Machine-learning estimates for real and hypothetical materials (not simulated directly)

When In on Ge's site in Ge6H4B2N2SeCl6 (space group C2/c) is calculated with ML-r²SCAN+rVV10, against HSE06's band edges, the defect's deepest level, from the nearer band edge is 1.22 eV.

When triclinic Co4 Nb2 O22 Pt3 Zn6 (space group P1̄) is calculated with ML-r²SCAN+U shifted to the HSE06 gap, the efficiency of an ideal solar cell 0.5 μm thick by direct absorption is 6.7 %.